Estimated by a model fitted to DFT

{"formula": "3C-SiC", "case": "vanadium in an interstitial position adjacent to chlorine at the carbon position", "xc": "ML-HSE06", "remark": "shallow levels aren't counted", "(+4/+3) charge transition level above the VBM [eV]": 0.25}